# Properties predicted by machine learning for materials that may not exist (not simulated directly)

crystal & symmetry & functional & static relative permittivity \\
\hline
Ca$_3$Sb$_2$O$_6$ & P-1 & ML-DFT (r2SCAN) & 10 \\
LiMgZnCoMn$_2$O$_8$ & Cmc2$_1$ & ML-r2SCAN+U and HSE06 & 12 \\
Mn$_2$Zr$_3$O$_8$ & P6$_3$mc & ML-r2SCANh & 18 \\
H$_7$C$_4$BrN & Pnn2 & ML-r2SCAN+rVV10 and HSE06 & 4.0 \\
La$_4$N$_2$S$_3$ & C2/c & ML-DFT (r2SCAN) & 21 \\
InRhCl4F2 & P21/c & ML-DFT (r2SCAN) & 5.7 \\
BaZn$_2$(PO$_4$)$_2$ & P-3 & ML-DFT (r2SCAN) & 8 \\
SrLaMnNbO$_6$ & P2$_1$ & ML-r2SCAN, with HSE06's ε∞ & 30 \\
LaFeO$_3$ & P4mm & ML-r2SCAN and HSE06 & 39 \\
CdSiAg$_2$SnTe$_4$Se$_2$ & P-1 & ML-r2SCAN and r2SCAN+rVV10 & 12 \\
RbHfAl$_2$Ga$_2$F$_{15}$ & P4mm & ML-DFT (r2SCAN) & 8 \\
Cs$_2$Zn$_3$Te$_4$ & Ibam & ML-r2SCAN+rVV10 and HSE06 & 9 \\